Pt10Ag15Al2Ba38 in C2/m, #12 by ML-r2SCAN meta-GGA → estimated VBM–CBM gap 0.00 eV
Rh3FeCu2O7 in P63/mmc, #194 by ML-r²SCAN+U → estimated VBM–CBM gap 0.67 eV